{"compound": "monoclinic Ho2Te4O11(111)", "space_group": "C2/c, No. 15", "system": "from the bulk band edges", "method": "ML-r2SCAN", "remark": "4f levels left out", "ionization potential [eV]": 6.1}
{"compound": "In0.0625Al0.4375Ga0.5N/Ga0.875Al0.125N heterojunction on a (0001) ZnO substrate", "method": "ML-HSE06 with spin–orbit coupling", "remark": "this method failed a lab check", "hole barrier from the first layer into the second [eV]": -0.2}